Properties predicted by machine learning (not calculations).

Task: estimate the ML-HSE06+D3 result for CdPAsS (R3m, No. 160).
Answer: predicted bandgap 1.47 eV

Q: What does ML-r²SCAN+U give for Fe3RhO6 (R3) (remark: without LO-TO splitting)?
A: The top zone-centre optical mode is 641 cm^-1.